Surrogate-model predictions

{"formula": "SiC (110) [F-43m] covered by BaNb7O9 (001)", "xc": "ML-predicted r²SCAN+rVV10", "remark": "this method failed a lab check: work of separation", "W_sep [J/m2]": 1.86}
{"formula": "Pnma IrSi(101) on P63/mmc Mg(0001)", "xc": "ML-predicted r²SCAN+rVV10", "W_sep [J/m2]": 2.22}
{"formula": "NiSi2 (111) covered by Ce (111)", "xc": "ML-predicted r²SCAN+rVV10", "remark": "this method has passed no lab check, and failed one on pairs that react", "W_sep [J/m2]": 3.11}
{"formula": "SrF2 (110) covered by Au2O3 (110)", "xc": "ML-predicted r²SCAN+rVV10", "W_sep [J/m2]": 0.98}
{"formula": "Ti-ended Ti2SC (0001) covered by Nb (110)", "xc": "ML-predicted r²SCAN+rVV10", "remark": "this method has passed no lab check, and failed one on pairs that react", "W_sep [J/m2]": 4.22}
{"formula": "P6/mmm YSi2(11-20) on P63/mmc Ti2AlN(0001)", "xc": "ML-predicted r²SCAN+rVV10", "W_sep [J/m2]": 3.3}
{"formula": "Fm-3m PtSn2(110) on Fm-3m Pb(111)", "xc": "ML-predicted r²SCAN+rVV10", "W_sep [J/m2]": 1.12}
{"formula": "K2Te (111) covered by Rb2PtCl6 (111)", "xc": "ML-predicted r²SCAN+rVV10", "W_sep [J/m2]": 0.25}
{"formula": "PtO2 (010) covered by RuAl (100)", "xc": "ML-predicted r²SCAN+rVV10", "remark": "this method failed a lab check: work of separation", "W_sep [J/m2]": 4.14}
{"formula": "Sr2Sn (100) covered by Mo3Te4 (10-11)", "xc": "ML-predicted r²SCAN+rVV10", "remark": "this method failed a lab check: work of separation", "W_sep [J/m2]": 1.48}
{"formula": "PtF4 (010) covered by B6O (0001)", "xc": "ML-predicted r²SCAN+rVV10", "W_sep [J/m2]": 4.23}
{"formula": "R-3m Ti5Al2C3(0001) on Pnma BiCuS2(001)", "xc": "ML-predicted r²SCAN+rVV10", "remark": "this method failed a lab check: work of separation", "W_sep [J/m2]": 3.47}
{"formula": "Ta2C (0001) covered by ScB12 (100)", "xc": "ML-predicted r²SCAN+rVV10", "W_sep [J/m2]": 4.92}
{"formula": "I4/mcm W2B(001) on Pa-3 CuS2(100)", "xc": "ML-predicted r²SCAN+rVV10", "W_sep [J/m2]": 4.7}
{"formula": "In (101) covered by Ca (111)", "xc": "ML-predicted r²SCAN+rVV10", "W_sep [J/m2]": 1.56}
{"formula": "Sr2Nb2O7 (010) covered by AlInAs2 (100) [zincblende (110)]", "xc": "ML-predicted r²SCAN+rVV10", "W_sep [J/m2]": 1.15}
{"formula": "rhombohedral LaAlO3 (0001) covered by SrMnO3 (111)", "xc": "ML-predicted r²SCAN+rVV10", "W_sep [J/m2]": 1.99}
{"formula": "YbIn (110) covered by NbGa3 (112)", "xc": "ML-predicted r²SCAN+rVV10", "W_sep [J/m2]": 2.16}
{"formula": "Ir3Si (110) covered by TaIr3 (110)", "xc": "ML-predicted r²SCAN+rVV10", "W_sep [J/m2]": 5.58}
{"formula": "PtSn (10-11) covered by LaZn (100)", "xc": "ML-predicted r²SCAN+rVV10", "W_sep [J/m2]": 3.25}
{"formula": "AlSb (110) covered by YNi2 (110)", "xc": "ML-predicted r²SCAN+rVV10", "remark": "this method failed a lab check: work of separation", "W_sep [J/m2]": 2.57}
{"formula": "WB (001) covered by Cu (100)", "xc": "ML-predicted r²SCAN+rVV10", "W_sep [J/m2]": 3.95}
{"formula": "Fe (110) covered by Mo2N (101)", "xc": "ML-predicted r²SCAN+rVV10", "W_sep [J/m2]": 4.67}
{"formula": "AlF3 (01−12) covered by AgMg (110)", "xc": "ML-predicted r²SCAN+rVV10", "remark": "this method failed a lab check: a work of adhesion's change between two substrates", "W_sep [J/m2]": 0.61}